Surrogate-model predictions

I4/mcm Pt3Ge(101) on R-3c AlF3(10-11) | estimated r2SCAN+rVV10 (remark: this method failed a lab check: work of separation) | work of separation (WoS): 0.4 J/m²
orthorhombic Ca₂Sn(100) covered by hexagonal Hf(101̄0) | estimated r2SCAN+rVV10 (remark: this method failed a lab check: work of separation) | work of separation (WoS): 2 J/m²
cubic NiO(100) covered by cubic CsPbCl₃(100) | estimated r2SCAN+rVV10 | work of separation (WoS): 0.6 J/m²
interface between V(110) and Y-terminated YB₂(0001) | estimated r2SCAN+rVV10 (remark: this method has passed no lab check, and failed one on pairs that react) | interfacial cleavage energy: 3 J/m²